Within ML-HSE06+SOC, Si0.90625Ge0.09375/Si on Si0.75Ge0.25(001) (remark: this method failed a lab check) is found to have a VBO (Si0.90625Ge0.09375 relative to Si) of 0.0 eV.

the tetragonal lanthanum oxybromide (001) surface (P4/nmm) was studied in ML-DFT-r2SCAN, where its surface energy equals 0.1 J m-2.

Within ML-HSE06 on a learned potential's paths, Zn diffusing interstitially in tetragonal zinc orthotitanate (P4122) (ion charge: 2, path: the easiest) is found to have an Em of 0.2 eV.

amorphous La44Mg28Si28 oxynitride with 39% N was studied in an ML model of a learned potential, where its mass per unit volume equals 4.8 g/cm^3.

Within ML-DFT-r2SCAN, RbReO4 (I41/a) is found to have a total (electronic + ionic) dielectric constant of 4.9.

a-ZrO2 with a crystalline Fe overlayer was studied in ML-DFT-r2SCAN (remark: a learned potential made the glass), where its work of adhesion Wad for rigid separation equals 2.1 J m-2.

orthorhombic Cr1 Na1 O4 Ti1 (Imma) was studied in ML-r2SCAN+U, where its CBM effective mass equals 2.0 m_0.

hexagonal Ba5 Cl1 Sb3 (P-6c2) was studied in ML-r2SCAN+rVV10, where its G-modulus equals 16 GPa.

Within ML-r2SCAN with HSE06's shift, amorphous silicon lutetium oxynitride (Lu/(Si+Lu) = 0.05, N/(N+O) = 0.59) (remark: a learned potential made the glass; this method failed a lab check) is found to have an estimated Tauc bandgap Eg of 4.8 eV.

Within ML-r2SCAN+rVV10, the monoclinic Cl1 O1 Se2 (001) surface (C2/m) is found to have a surface energy of 0.2 J m-2.

Mo(110) on CaO(110) (rock salt structure) was studied in ML-r2SCAN+rVV10 with HSE06 band edges, where its Ec − EF at the interface equals 1.5 eV.

Within ML-r2SCAN+rVV10, a-Ge0.2As0.52Te0.11S0.17 (remark: a learned potential made the glass) is found to have an energy of formation of 0.0 eV per atom.

Within ML-DFT-r2SCAN, the (120) surface of Na4HgOF4 (P42/m) is found to have an ionization energy of 4.7 eV.

Within ML-DFT-r2SCAN, monoclinic C3 Zr4 (C2/m) is found to have a heat of formation of -0.9 eV per atom.

Within ML-DFT-r2SCAN, amorphous Co91P9 (remark: a learned potential made the glass) is found to have an energy of formation of 0.0 eV per atom.

amorphous Ge42Sn35Ag23 oxide was studied in ML-r2SCAN+rVV10 (remark: a learned potential made the glass), where its density (d) equals 5.8 g/cm^3.